Neural-network predictions for known or invented materials (not simulated directly):

Compound, Symmetry, Case, Method, Remark, Result
Cs4SeCl2, No. 65, -, ML-DFT (r2SCAN), -, optical dielectric constant calculated with r2SCAN 2.77
"P42/mnm IrO2(110) on Fd-3m MgAl2O4(100), fit 2", -, -, ML-r2SCAN+rVV10 with HSE06 band edges, this method failed a lab check, ΦBn 4.26 eV
BaSrRuNbO6(100) surface, No. 70, -, ML-DFT (r2SCAN), -, surface energy 1.24 J m-2
In0.3125Ga0.6875As0.75Sb0.25–Zn0.25Cd0.125Mg0.625Se heterointerface grown on InP(001), -, -, ML-HSE06 with spin–orbit coupling, this method failed a lab check, valence band discontinuity ΔEv (positive if higher in the first layer) 1.71 eV
CsSmSiSe4, P212121, -, ML-r2SCAN and r2SCAN+rVV10, -, static relative permittivity 9.4
Ba2HfGa12Pd7, No. 156, -, ML-DFT (r2SCAN), -, compression modulus 85 GPa
Ba7SrB8Pt8, C2, -, ML-DFT (r2SCAN), -, Drude plasma energy ħΩ_p 1.66 eV
Si (001) contacted by Rh2P, -, -, ML-DFT (r2SCAN), -, interfacial energy per unit area (γ_int) 0.29 J m-2
BaSnOS, No. 57, -, ML-r2SCAN+rVV10, -, modulus of rigidity 18.2 GPa
Pm-3m ScPd3(100) on R-3m NaTlO2(10-14), -, -, ML-r2SCAN+rVV10 with HSE06 band edges, this method failed a lab check, ΦBn -0.60 eV
Zn2AlVN4, No. 82, -, ML-DFT (r2SCAN), -, hole mass 1.28 m_0
a-As0.4Se0.4S0.11Ge0.09, -, -, ML-r2SCAN+rVV10, a learned potential made the glass, mass density 4.17 g/cm³
Sc4N2SeS2, C2/m, at 300 K, ML-DFT (r2SCAN), -, isotopically pure κph 8.5 W m⁻¹ K⁻¹
AlGeF3, No. 162, "one germanium and one aluminum atom with their lattice sites swapped, charge: 0", ML-r2SCAN+rVV10, -, formation energy of a close antisite pair 2.88 eV
Bi (0001)/SrO (110) (rock salt structure), -, -, ML-r2SCAN+rVV10, this method failed a lab check, W_sep 0.73 J m-2
ordered Ba0.5Ca0.5O, No. 123, -, ML-r2SCAN0, without LO-TO splitting, top zone-centre optical mode 347 cm^-1